Formula  Space group  Method  Estimated E_gap [eV]
CaSnSb  P-6m2  ML-r2SCAN+rVV10  0.00
MgV2Mo2S8  Imm2  ML-r2SCAN  0.36
TiTaTe4  C2/m  ML-r2SCAN+rVV10  0.00
Ba2AgPt  P1  ML-r2SCAN+rVV10  0.00